Machine-learning estimates, not calculations

| Formula | Theory | Remark | Work per unit area to separate the interface into two free surfaces [J m⁻²] |
|---|---|---|---|
| Cmce CoGe2(110) on C2/c CaAl4O7(100) | ML-r²SCAN+rVV10 | this method failed a lab check: work of separation | 0.81 |